Estimated by a model fitted to DFT

Si (space group Fd-3m), boron hopping via vacancies, diamond-cubic, on Si's site, paired with a vacancy of Si, charge +1
functional: estimated HSE06
rate-limiting migration barrier: 2.19 eV